Surrogate-model predictions

When a Mo–C defect pair (Mo_Ga–C_i) in 3C-GaP is calculated with estimated HSE, the binding energy (Mo_Ga^{0} + C_i^{0} ⇌ (Mo_Ga–C_i)^{0}, isolated defects minus complex) is 1.35 eV.
When Mn on Ga's site next to Se on As's site in zinc-blende GaAs (F-43m) is calculated with ML-estimated HSE, the binding energy (Mn_Ga^{0} + Se_As^{+} ⇌ (Mn_Ga–Se_As)^{+}, isolated defects minus complex) is 0.32 eV.
When a Na–Sc defect pair (Na_Al–Sc_Al) in wurtzite AlN (#186) is calculated with ML-predicted HSE, the binding energy (Na_Al^{0} + Sc_Al^{0} ⇌ (Na_Al–Sc_Al)^{0}, isolated defects minus complex) is 0.14 eV.
When Al on Si's site next to Se on O's site in alpha-quartz SiO2 (P3221) is calculated with surrogate HSE, the binding energy (Al_Si^{0} + Se_O^{+} ⇌ (Al_Si–Se_O)^{+}, isolated defects minus complex) is 2.56 eV.
We ran surrogate HSE on a Cu–Na defect pair (Cu_i–Na_i) in diamond cubic Si and found that its binding energy (Cu_i^{0} + Na_i^{+} ⇌ (Cu_i–Na_i)^{+}, isolated defects minus complex) is 0.18 eV.
We ran estimated HSE on a Nb–Se defect pair (Nb_Si–Se_N) in beta-Si3N4 and found that its binding energy (Nb_Si^{-} + Se_N^{-} ⇌ (Nb_Si–Se_N)^{2-}, isolated defects minus complex) is 1.18 eV.
We ran ML-HSE on K on Sc's site next to N on O's site in cubic Sc2O3 (Ia-3) and found that its binding energy (K_Sc^{0} + N_O^{2+} ⇌ (K_Sc–N_O)^{2+}, isolated defects minus complex) is 3.26 eV.
When a Hf–Li defect pair (Hf_Zr–Li_Zr) in m-ZrO2 is calculated with ML-estimated HSE, the binding energy (neutral defects, isolated defects minus complex) is 0.03 eV.
When an As–Fe defect pair (As_Cd–Fe_Cd) in zinc-blende CdTe (#216) is calculated with ML-predicted HSE, the binding energy (neutral defects, isolated defects minus complex) is 0.15 eV.
We ran estimated HSE on a Ga–O defect pair (Ga_Ge–O_i) in Ge-I and found that its binding energy (Ga_Ge^{-} + O_i^{0} ⇌ (Ga_Ge–O_i)^{-}, isolated defects minus complex) is 0.12 eV.
When a Ga–O defect pair (Ga_La–O_i) in A-La2O3 is calculated with ML-estimated HSE, the binding energy (Ga_La^{0} + O_i^{2+} ⇌ (Ga_La–O_i)^{2+}, isolated defects minus complex) is 0.36 eV.
We ran ML-HSE on an Y–Cu defect pair (Y_Zn–Cu_i) in zinc-blende ZnSe and found that its binding energy (Y_Zn^{+} + Cu_i^{-} ⇌ (Y_Zn–Cu_i)^{0}, isolated defects minus complex) is 0.72 eV.
We ran ML-estimated HSE on As on N's site next to Y on Ga's site in wurtzite GaN (P63mc) and found that its binding energy (As_N^{+} + Y_Ga^{0} ⇌ (As_N–Y_Ga)^{+}, isolated defects minus complex) is -0.16 eV.
When a Mo–N defect pair (Mo_Ga–N_O) in beta-Ga2O3 (#12) is calculated with surrogate HSE, the binding energy (Fermi level at the host's own trapped hole's level, isolated defects minus complex) is -3.26 eV.
We ran ML-HSE on a P–Cr defect pair (P_S–Cr_i) in zinc-blende ZnS and found that its binding energy (P_S^{-} + Cr_i^{2+} ⇌ (P_S–Cr_i)^{+}, isolated defects minus complex) is 1.6 eV.
We ran surrogate HSE on an In–Na defect pair (In_B–Na_i) in c-BN and found that its binding energy (Fermi level in the middle of the gap, isolated defects minus complex) is 0.27 eV.
When a Cd–vacancy defect pair (Cd_In–V_Ga) in InGaZnO4 (#10) (long-range-ordered alloy) is calculated with estimated HSE, the binding energy (Cd_In^{0} + V_Ga^{0} ⇌ (Cd_In–V_Ga)^{0}, isolated defects minus complex) is 0.7 eV.
When a Sn–Ti defect pair (Sn_Mg–Ti_Mg) in B1 MgO is calculated with surrogate HSE, the binding energy (Sn_Mg^{+} + Ti_Mg^{+} ⇌ (Sn_Mg–Ti_Mg)^{2+}, isolated defects minus complex) is -0.01 eV.
We ran surrogate HSE on a Ga–Zn defect pair (Ga_C–Zn_C) in C (#227) and found that its binding energy (Ga_C^{-} + Zn_C^{-} ⇌ (Ga_C–Zn_C)^{2-}, isolated defects minus complex) is -0.38 eV.
When a H–Hf defect pair (H_i–Hf_i) in polar orthorhombic HfO2 (#29) is calculated with ML-predicted HSE, the binding energy (H_i^{-} + Hf_i^{+} ⇌ (H_i–Hf_i)^{0}, isolated defects minus complex) is 0.91 eV.
When an Ag–B defect pair (Ag_C–B_Si) in 4H-SiC (#186) is calculated with ML-estimated HSE, the binding energy (Ag_C^{-} + B_Si^{-} ⇌ (Ag_C–B_Si)^{2-}, isolated defects minus complex) is 1 eV.
When Sr on Mo's site next to Ti on Mo's site in 2H-MoS2 (P63/mmc) is calculated with ML-predicted HSE, the binding energy (neutral defects, isolated defects minus complex) is 0.98 eV.
We ran ML-predicted HSE on a Be–C defect pair (Be_In–C_P) in zinc-blende InP (#216) and found that its binding energy (Be_In^{-} + C_P^{-} + 3 h⁺ ⇌ (Be_In–C_P)^{+}, isolated defects minus complex) is 0.16 eV.
We ran estimated HSE on a Mo–Na defect pair (Mo_Zr–Na_Zr) in zircon-type ZrSiO4 and found that its binding energy (Mo_Zr^{0} + Na_Zr^{3-} ⇌ (Mo_Zr–Na_Zr)^{3-}, isolated defects minus complex) is 0.1 eV.
We ran ML-estimated HSE on a S–Cr defect pair (S_O–Cr_i) in alpha-Al2O3 and found that its binding energy (S_O^{0} + Cr_i^{3+} ⇌ (S_O–Cr_i)^{3+}, isolated defects minus complex) is 0.63 eV.
When a Br–Cl defect pair (Br_O–Cl_i) in wurtzite ZnO is calculated with ML-estimated HSE, the binding energy (neutral defects, isolated defects minus complex) is -0.59 eV.
When a Si–W defect pair (Si_O–W_Sn) in rutile SnO2 (#136) is calculated with ML-HSE, the binding energy (neutral defects, isolated defects minus complex) is 2.31 eV.
When a Nb–Zn defect pair (Nb_Ti–Zn_Ti) in anatase TiO2 is calculated with estimated HSE, the binding energy (Nb_Ti^{+} + Zn_Ti^{+} + h⁺ ⇌ (Nb_Ti–Zn_Ti)^{3+}, isolated defects minus complex) is 0.03 eV.
When Cu on B's site next to interstitial Mn in cubic BAs (F-43m) is calculated with ML-HSE, the binding energy (Cu_B^{0} + Mn_i^{+} ⇌ (Cu_B–Mn_i)^{+}, isolated defects minus complex) is 0.83 eV.
We ran ML-HSE on As on O's site next to Ga on O's site in alpha-SnO (P4/nmm) and found that its binding energy (As_O^{-} + Ga_O^{+} ⇌ (As_O–Ga_O)^{0}, isolated defects minus complex) is 0.92 eV.
When Si on O's site next to interstitial H in wurtzite BeO (P63mc) is calculated with surrogate HSE, the binding energy (Si_O^{0} + H_i^{+} ⇌ (Si_O–H_i)^{+}, isolated defects minus complex) is 1.96 eV.
When a N–Sn defect pair (N_O–Sn_Cu) in cuprite (Cu2O) is calculated with ML-HSE, the binding energy (Fermi level in the middle of the gap, isolated defects minus complex) is 1.07 eV.